Surrogate-model predictions

{"compound": "TlI (001)/TmNiSb (100) stack", "method": "estimated r2SCAN+rVV10", "work of separation [J/m²]": 1.01}